Machine-learning estimates

crystal & symmetry & theory & total magnetic moment per atom [μB/atom] \\
\hline
Eu10Y9B3Au3 & No. 65 & ML-PBEsol & 1.60 \\
TiPbIO6 & No. 2 & ML-r2SCAN & 0.00 \\
Ga2Ge3N4 & No. 164 & ML-r2SCAN & 0.00 \\
Cs2KCrCl6 & No. 225 & ML-r2SCAN+U+rVV10 & 0.00 \\
SrNi2Rh & No. 166 & ML-r2SCAN & 0.19 \\
CdAuS2 & No. 12 & ML-r2SCAN & 0.00 \\
Cs2(WO2)(W2O4) & C2/c & ML-HSE06 & 0.00 \\
Al4GeSiTe2 & I-42m & ML-HSE06 & 0.00 \\
AuCo4Te & F-43m & ML-r2SCAN & 1.21 \\
Sc7UGe7As7O45 & No. 11 & ML-r2SCAN & 0.00 \\
Na2AlO(BO3) & No. 33 & ML-r2SCAN & 0.00 \\
Zr2NiGe2 & No. 12 & ML-r2SCAN & 0.00 \\